At the ML-HSE06 level, the (110) facet of ordered Mg0.5Zn0.5Se (I-42d) (from the bulk band edges) shows an IP of 6.59 eV.
At the ML-r²SCAN+U and PBEsol+U level, Bi2 Co1 O6 Ti1 (P3_2) shows an electronic dielectric constant of 6.84.
At the ML-PBEsol level, the (21-30) facet of Se4 V3 (P6_3/m) shows a work function φ of 4.96 eV.
At the ML-r²SCAN+rVV10 with HSE06 band edges level, a Ga vacancy defect (Vac_Ga) in Ga1 Sc1 Se1 Te2 (P-3) (remark: further charges may be stable) shows a (1-/0) defect level above the top of the valence band of 0.21 eV.
At the ML-r2SCAN level, the (01-13) facet of Cu4 Sn1 Te4 (P-3m1) shows a work function φ of 4.85 eV.
At the ML-r2SCAN level, Li3 O8 Re3 Te4 (Cmcm) shows a bulk modulus K of 38.6 GPa.
According to ML-r²SCAN on a learned potential's paths, diffusion of interstitial Ba in Ba3 Hg1 Ni3 O11 Ti2 (P3m1) (ion charge: 2, path: the easiest) has a diffusion barrier of 0.86 eV.
At the ML-r²SCAN+rVV10 with HSE06 band edges level, Cmcm TiSi2(010) on P3121 AlAsO4(01-12) (remark: this method failed a lab check) shows an n-type Schottky barrier of 1.30 eV.
At the ML-r2SCAN level, Ag4 Bi10 Co3 In5 Pd2 (Pbam) shows an estimated energy gap of 0.00 eV.
According to ML-r²SCAN+U and PBEsol+U, Ge3 Mo2 O9 Sn1 (C2) has a static dielectric constant of 15.4.
At the ML-r2SCAN level, the (001) facet of Ru1 Sc3 (I4/mmm) shows a work function φ of 3.15 eV.
According to ML-HSE06 with spin–orbit coupling, MgSe0.8125Te0.1875/In0.125Al0.875P0.9375Sb0.0625 on GaP(110) (remark: this method failed a lab check) has a conduction band lineup (In0.125Al0.875P0.9375Sb0.0625 measured from MgSe0.8125Te0.1875) of -0.02 eV.
According to ML-r²SCAN with HSE06 band edges, the Ta2Co/SiGe(100) contact (remark: this method failed a lab check) has an n-type Schottky barrier of 0.66 eV.
At the ML-r²SCAN+rVV10 level, Rb2ZrBr4Cl2 (I4/mmm) shows a mh of 1.40 m_e.
According to ML-r²SCAN with HSE06 band edges, Zn-site Li (Li_Zn) in ordered ZnTe0.5S0.5 (Cm) (remark: further charges may be stable) has a (1-/0) defect level above the top of the valence band of 0.05 eV.
At the ML-r2SCAN level, the Zr5Ge3/diamond(110) contact shows a specific interfacial energy of 3.68 J m-2.
At the ML-HSE06 with spin–orbit coupling level, In0.125Al0.875Sb/MgSe on In0.1875Ga0.8125P(001) (remark: this method failed a lab check) shows a valence band lineup (In0.125Al0.875Sb measured from MgSe) of 2.54 eV.
According to ML-HSE06, Ba8 Bi3 Mo1 O24 Sb4 (P4_2/m) has an estimated energy gap of 1.22 eV.
According to ML-PBEsol, Ge1 Ta3 (P4_2/n) has a resistivity ρ at 300 K of 159 uOhm cm.
At the ML-r²SCAN, from the Fermi surface level, Nb1 Os1 (P4/mmm) shows a directionally averaged Drude plasma energy of 7.60 eV.
At the ML-r²SCAN+rVV10 level, a neutral Se vacancy defect (Vac_Se) in Cd4 Ge1 Se6 (Cc) (Se-rich limit) shows an E_f of 1.66 eV.
At the ML-r²SCAN+rVV10 with HSE06 band edges level, I4/mmm WSi2(001) on P63/mmc InGaO3(11-20), fit 2 (remark: this method failed a lab check) shows an n-type Schottky barrier of -0.17 eV.
At the ML-r2SCAN level, the (041) facet of Mg1 Zn10 Zr1 (Pmmm) shows a work function φ of 4.22 eV.
According to an ML model of an optimally tuned hybrid with spin-orbit coupling, Ga2 W1 (I4/mmm) has an estimated energy gap of 0.21 eV.